# A fitted model's guesses for real and hypothetical materials (not simulated directly)

Within ML-RPBE, the (100) surface plane of ZrC (zirconium carbide) [Fm-3m, No. 225] is found to have a RPBE-calculated hydrogen adsorption energy ΔE_H* of -0.5 eV.
Rh5Si3(0001) surface [P63/mcm, No. 193] was studied in ML-RPBE, where its RPBE-calculated chlorine adsorption energy ΔE_Cl* equals -1.0 eV.